Estimated by a model fitted to DFT

According to ML-HSE06, the Ti_Hf substitutional defect with the H interstitial as its nearest neighbour in HfO2 [Pca21] (remark: shallow levels aren't counted) has a location of ε(+1/0) above the valence band edge of 3.44 eV.